All results below come from a machine-learned surrogate that estimates what the named method would give; none is a calculation or measurement. Some random noise has been added.

Next is a vacancy with two Sb on neighbouring lattice sites in diamond-cubic Ge (Fd-3m) after capturing interstitial Na, where ML-HSE06 puts the neutral-interstitial binding energy at about 1.3 eV.
For a vacancy whose nearest neighbours include one Ge and one N in Si-I, the overall cluster binding energy (all species neutral, positive when more stable than the fully separated parts) at the ML-HSE06 level of theory is 3.05 eV.
With the ML-HSE06 functional, the binding energy (positive if they attract) (between neutral defects) for a defect pair of Be on a lattice site and the vanadium interstitial in diamond cubic Si (No. 227) works out to 2.3 eV.
The ML-HSE06 value of the E_bind (neutral defects, positive if bound) for the complex formed by substitutional barium on the germanium site and substitutional magnesium on the silicon site (Ba_Ge–Mg_Si) in zinc blende Si0.5Ge0.5 (F-43m, an ordered alloy) is 2.0 eV.
System: the Ti interstitial bound to a vacancy decorated with one Al on adjacent substitutional sites in diamond cubic Si; functional: ML-HSE06; capture energy (drop in energy on adding one neutral interstitial to the neutral cluster): 2.3 eV.
ML-HSE06 complex binding energy (positive if bound) for neutral defects for the Ru-Fe pair (Ru_Si–Feᵢ) in zinc-blende GeSi (an ordered alloy): 1.31 eV.
Based on ML-HSE06, the binding energy (positive if they attract) (between neutral defects) for interstitial Ag next to interstitial O in diamond-cubic Ge (Fd-3m) is estimated at 0.7 eV.
Density functional theory with ML-HSE06 puts the association energy (> 0 is attractive) for neutral defects for Ta on Si's site next to vanadium on Si's site in diamond cubic Si (Fd-3m) at 2.27 eV.
We report the ML-HSE06 association energy (neutral pair from neutral constituents, positive means attraction) for a defect pair of a substitutional barium impurity at the silicon site and the silver interstitial in zincblende Si0.5Ge0.5 (an ordered alloy) as 2.7 eV.
What does ML-HSE06 give for the pair binding energy (neutral defects, positive if bound) of Cd on Si's site next to Ta on Si's site in diamond cubic Si (Fd-3m)? about 1.0 eV.
The complex binding energy (neutral defects, isolated defects minus complex) for the Nb_Si-Cl_i associate in diamond cubic Si, according to ML-HSE06, is 2.9 eV.
ML-HSE06 predicts the total vacancy-dopant binding energy for the Bi2Te2V cluster in Si (remark: all defects neutral) to be 9.3 eV.
For O on Ge's site next to interstitial Hf in diamond-cubic Ge (Fd-3m), we find the ML-HSE06 pair binding energy for neutral defects (isolated defects minus complex) to be 3.8 eV.
For a cluster of two In substituted next to a vacancy in diamond cubic silicon after capturing interstitial Sc, we find the ML-HSE06 attachment energy (one extra neutral interstitial joining a neutral cluster, positive if bound) to be 2.11 eV.
